Estimates, from a fitted model

Columns: ML-estimated electron effective mass [free electron masses]; ML-estimated hardness [GPa]; ML-estimated Debye temperature Θ_D [K]
Pb0.9Ca0.1S 0.150 0.9 200
Cd1.45In0.44Nd0.66Sn0.45O4 0.301 6.2 360
Na2ZnAgBr5 0.380 0.51 140
Zn2Ge 0.140 3.6 320
CrCu2LaSe5 1.47 2.6 220
Na2MnS2 1.28 1.2 300
Cd2InSn2P5 0.078 4.6 280
Sb0.5Bi0.5TeBr 0.200 0.8 140